None of the values below was calculated or measured; each is a machine-learned estimate of what the named method would yield. Some random noise has been added.

ML-estimated HSE06 binding energy (positive if they attract) (between neutral defects) for a complex of the sodium interstitial and a palladium substitutional on cadmium in zinc-blende CdTe: about 1.00 eV.
Density functional theory with ML-estimated r2SCAN+rVV10 puts the relaxed work of separation for tin(100) bonded to titanium disilicide (001) (C49 structure) with 9.5 atoms/nm² of Al in between (remark: this method has passed no lab check, and failed one on pairs that react) at 1.4 J/m².
ML-estimated r2SCAN+rVV10 puts the interfacial work of separation (both surfaces relaxed, impurity retained by the one that binds it more strongly) for platinum(111) on silica(001) (α-cristobalite structure) with 1.0e15 atoms/cm² of S where the two meet (remark: this method failed a lab check: a work of adhesion's change between two substrates) at about 0.6 J/m².
The dopant segregation energy that ML-estimated r2SCAN assigns to the W interstitial placed at the titanium carbide-on-germanium(111) interface (remark: an idealized interface) is -3.66 eV.
Applied to tantalum(110) on hafnium oxide (-111) (baddeleyite structure) with 9.2 atoms/nm² of C between them (remark: not checked against measurements), ML-estimated r2SCAN gives the separation energy per unit area (after relaxation, impurity kept on the side that minimizes the energy) as 0.9 J/m².
